Surrogate-model predictions

[ML-r2SCAN+rVV10] Be(0001) on a Sr-terminated orthorhombic perovskite-structured SrSnO3(010) substrate (remark: this method failed a lab check: a work of adhesion's change between two substrates): work of separation W_sep = 0.99 J/m^2